Predictions of a model fitted to DFT for known or invented materials:

crystal	symmetry	system	theory	remark	result
Be2Sn2AsP3	C2	Sn on Be's site	ML-HSE06 hybrid DFT	further charges may be stable	transition level above valence band (+1/0) 1.5 eV
rhombohedral Th$_3$YbC$_4$(01-12) surface	R-3m	-	ML-r²SCAN+rVV10	-	work function 2.7 eV
Fm-3m Pt(111) on Pm-3m ZrRu(100), fit 3	-	-	ML-r²SCAN+rVV10	this method failed a lab check	work of separation 5.2 J/m²
Sr2AtH2I	P4/n	-	ML-r²SCAN+rVV10	-	hole mass 1.0 m_e
rhombohedral Ru$_4$Ir$_3$	R-3m	-	ML-r2SCAN meta-GGA	-	estimated band gap 0.0 eV
monoclinic AuNi$_3$Ga$_4$	Pm	-	ML-GGA-PBEsol	-	bulk modulus 145 GPa
I4/mcm Ta$_2$B (101)/I-42d CdSiAs$_2$ (110)	-	-	ML-r²SCAN+rVV10 with HSE06 band edges	this method failed a lab check	electron barrier 0.7 eV
C (111) (diamond structure) covered by Co (0001)	-	-	ML-r²SCAN+rVV10	this method failed a lab check	work of separation 2.1 J/m²